Surrogate-model predictions

GaN, Mn_Ga–Mn_Ga center
functional: ML-predicted HSE06
remark: shallow levels aren't counted
Ec − ε(0/-): 1.51 eV

ZnO, S_O–Ca_Zn center
functional: ML-HSE06
pair binding energy for Fermi energy at the conduction band edge (positive if bound): -0.3 eV

zinc-blende CdTe (space group F-43m), Si on Cd's site next to interstitial Cu
functional: ML-HSE06
pair binding energy for Si_Cd^{2+} + Cu_i^{+} -> (Si_Cd–Cu_i)^{3+} (positive if bound): -0.56 eV

monoclinic ZrO2 (space group P21/c), W_Zr–Ge_Zr center
functional: surrogate HSE06
pair binding energy for Ge_Zr^{0} + W_Zr^{2+} -> (Ge_Zr–W_Zr)^{2+} (positive if bound): 0.47 eV